# Predictions of a model fitted to DFT for materials that may not exist (not calculations)

crystal & space group & method & bulk modulus K [GPa] \\
\hline
Tl$_4$HfRu$_3$O$_{14}$ (thallium hafnium ruthenium oxide) & Pmna & ML-r²SCAN & 172 \\
Ce$_3$Ni$_4$RhO$_{11}$ (cerium nickel rhodium oxide) & P3 & ML-r2SCAN+U & 173 \\
KCu$_2$InF$_8$ (potassium copper indium fluoride) & I422 & ML-r²SCAN & 61 \\
ZrCoFIn & F-43m & ML-r²SCAN & 118 \\